Estimated by a model fitted to DFT

crystal, symmetry, case, method, binding energy in the neutral charge state [eV]
InGaZnO4, P2/m, "one H atom in an interstitial position paired with the Be-on-Ga substitution at nearest-neighbour distance, an ordered alloy", ML-estimated HSE06, 3.16